Surrogate-model predictions

| Compound | Method | Remark | Result |
|---|---|---|---|
| P4_2/nmc ZrO2 (001) on a R-3m NaN3 (01-12) substrate | ML-predicted r2SCAN+rVV10 | - | work of separation per unit area 0.7 J m-2 |
| R-3m HgIn(10-14) on P63/mmc NiAs(10-11) | ML-predicted r2SCAN+rVV10 | - | work of separation per unit area 1.93 J m-2 |
| P6/mmm LaZn5 (11-21) on a P2_1/c Pt5Se4 (001) substrate | ML-predicted r2SCAN+rVV10 | - | work of separation per unit area 1.95 J m-2 |
| P6_3/mmc Co (0001) on a Pm-3m VTc (100) substrate | ML-predicted r2SCAN+rVV10 | - | work of separation per unit area 4.97 J m-2 |
| film of Ni (001) on GeO2 (100) (rutile type) | ML-predicted r2SCAN+rVV10 | this method failed a lab check: a work of adhesion's change between two substrates | interface separation energy 1.56 J m-2 |
| P6_3/mmc Tm (10-10) on a C2/m CoGe (110) substrate | ML-predicted r2SCAN+rVV10 | - | work of separation per unit area 3.63 J m-2 |
| Pbca PdSe2 (001) on a P-43n Ag3PO4 (110) substrate | ML-predicted r2SCAN+rVV10 | - | work of separation per unit area 0.68 J m-2 |
| I4_1md NbAs (101) on a P6_3/mmc Ta2AlC (0001) substrate | ML-predicted r2SCAN+rVV10 | - | work of separation per unit area 4.14 J m-2 |
| Fm-3m LuN(100) on P-4m2 Si3Ge(110) [diamond structure (100)] | ML-predicted r2SCAN+rVV10 | - | work of separation per unit area 1.57 J m-2 |
| Im-3m W (100) on a F-43m CdSe (110) substrate | ML-predicted r2SCAN+rVV10 | this method failed a lab check: work of separation | work of separation per unit area 2.28 J m-2 |
| P63/mmc Ru(10-10) on Pa-3 RuSe2(100) | ML-predicted r2SCAN+rVV10 | this method failed a lab check: work of separation | work of separation per unit area 2.85 J m-2 |
| Fd-3m Fe3O4 (111) on an I4/mmm Ba2ZrO4 (001) substrate | ML-predicted r2SCAN+rVV10 | this method failed a lab check: work of separation | work of separation per unit area 1.27 J m-2 |